At the ML-r²SCAN with HSE06's shift level, melt-quenched amorphous Ge32Sb31Se37 (remark: a learned potential made the glass; this method failed a lab check) shows a predicted Tauc gap of 0.49 eV.